Values estimated by a neural network

Ga2Ge4Bi6Pt2O23 in P3m1, neutral O vacancy, O-rich by ML-r2SCAN+U → ΔEf 1.99 eV
C9H13Br2BeN3 in P-1, triclinic by ML-HSE06 → predicted electronic band gap 3.77 eV
O6SiSrTe in P312, trigonal, (2-1-12) facet by ML-PBEsol → γ_surf 1.01 J/m²
CaTm2S4 in Pnma, (001) surface by ML-RPBE → RPBE adsorption energy of H 1.09 eV
Ag5Er9Nd6S35Si2Sn3 in P63, hexagonal by ML-r2SCAN → static relative permittivity 16.5
At3LiPb in Amm2, orthorhombic, (001) facet by ML-r2SCAN+rVV10 → ionization potential (IP) 5.93 eV
non-crystalline Ga12Te88 (at.%) by an ML model of a learned potential → dens. 5.64 g/cm^3
Be5S2Te3 in I-4m2, tetragonal, neutral V_S center, S-rich by ML-r2SCAN → ΔEf 5.17 eV
BaO6SrTeZn in P4/nmm, tetragonal, (001) facet by an ML model of the study of adsorption in HSE06 (starting from r2SCAN+rVV10's structures) → energy of oxygen adsorption with the Heyd–Scuseria–Ernzerhof (HSE06) functional 3.10 eV
non-crystalline Y2O3–Sc2O3–La2O3–P2O5 (46 mol% Y2O3, 24 mol% Sc2O3, 18 mol% La2O3, 12 mol% P2O5) by ML-r2SCAN (remark: a learned potential made the glass) → ε(0) 18.3
Al0.6875Ga0.3125As/Si0.125Ge0.875 on Ge(110) by ML-HSE06+SOC (remark: this method failed a lab check) → valence band step from the second layer to the first layer -0.96 eV
BiSe5Sr2Y in Cmc21, orthorhombic, Ho_Y center, in the growth that favours it most by ML-r2SCAN with HSE06 band edges (remark: further charges may be stable) → defect formation energy at mid-gap -0.01 eV
Mg3P2Se2Sn in P1, triclinic, (010) facet, from the bulk band edges by ML-r2SCAN+rVV10 → ionization potential (IP) 5.83 eV
AgMgGa2 in Pmna by ML-r2SCAN → plasma energy 6.82 eV
cubic SrF2 (111) on tetragonal HfO2 (001) by ML-r2SCAN+rVV10 with HSE06 band edges → valence band step from the substrate to the film -1.95 eV
Bi3F6N in Pbcm, orthorhombic by ML-HSE06 → predicted electronic band gap 4.01 eV
Ba6O9SSi2 in Fm-3m, cubic by ML-r2SCAN+U → B0 75 GPa
Ag2Cl2F2Mn in Cmce, orthorhombic by ML-r2SCAN → predicted electronic band gap 1.63 eV
C9H6LaNb3O7 in P-1, triclinic by ML-HSE06 → predicted electronic band gap 2.67 eV
As4Mg4Sn in P42/nmc, tetragonal by ML-HSE06 → predicted electronic band gap 0.87 eV
ErPO4 in I41/amd, Mg on Er's site by ML-HSE06 (remark: further charges may be stable; 4f levels left out) → (0/-) acceptor level above the valence band 0.57 eV
cubic Ir (110)/β-BeO2H2 (101) stack by ML-r2SCAN+rVV10 (remark: this method failed a lab check) → interfacial work of separation 1.04 J/m²
In0.5Al0.5As0.375Sb0.625/In0.5625Al0.4375As0.5Sb0.5 on GaAs(001) by ML-HSE06+SOC (remark: this method failed a lab check) → valence band step from the second layer to the first layer 0.12 eV
Ag2SSeZn in Cc, monoclinic by ML-r2SCAN+rVV10 → mh* 0.72 m_e